Estimated by a model fitted to DFT

Compound & Space group & System & Theory & Result \\
\hline
fluorite CeO2 & - & Zr on Ce's site next to a vacancy of Ce & surrogate HSE06 & neutral binding energy 0.52 eV \\
zinc-blende SiGe & F-43m & interstitial Cr next to interstitial vanadium (V, which isn't a vacancy), an ordered alloy & estimated hybrid DFT (HSE06) & binding energy E$_{b}$ (energy cost of separating the pair) for n-type limit, E$_{F}$ = E$_{c}$ 0.97 eV \\